Machine-learning estimates, not calculations

estimated r2SCAN+rVV10 run on BaO2(001) covered by Nb5N6(10-10) (remark: this method failed a lab check: work of separation) finished: ideal work of separation = 3.72 J/m^2
estimated r2SCAN+rVV10 run on YNiBi(110) covered by ZnSe2(100) finished: ideal work of separation = 2.07 J/m^2
estimated r2SCAN+rVV10 run on LuRh2(100) covered by LaSb(100) finished: ideal work of separation = 2.12 J/m^2
estimated r2SCAN+rVV10 run on YI3(0001) covered by Cd2GeAs4(100) finished: ideal work of separation = 0.22 J/m^2
estimated r2SCAN+rVV10 run on FePt(101) covered by Ti5Se4(100) finished: ideal work of separation = 2.16 J/m^2
estimated r2SCAN+rVV10 run on RbLaS2(10-14) covered by TiC(100) (remark: this method failed a lab check: work of separation) finished: ideal work of separation = 0.58 J/m^2
estimated r2SCAN+rVV10 run on Fd-3m LaRu2(110) on Fm-3m Li3Sb(110) (remark: this method failed a lab check: work of separation) finished: ideal work of separation = 1.9 J/m^2
estimated r2SCAN+rVV10 run on polar orthorhombic hafnia-structured ZrO2(100)/Pd(001) interface (remark: this method failed a lab check: a work of adhesion's change between two substrates) finished: ideal work of separation = 1.35 J/m^2